Rough figures, taken from calculations and perturbed at random

We ran approximate HSE06 on Al at a site normally held by Zr paired with Ca at a site normally held by Zr at nearest-neighbour distance in monoclinic ZrO2 (remark: the host may rearrange around Al_Zr–Ca_Zr(0); the host may rearrange around Al_Zr–Ca_Zr(-1)) and found that its 0/-1 transition level relative to the CBM (downward) is 4.31 eV.
We ran approximate HSE06 on a vacancy on the oxygen site beside niobium substituting for hafnium in baddeleyite-type HfO2 and found that its 0/-1 transition level relative to the CBM (downward) is 1.15 eV.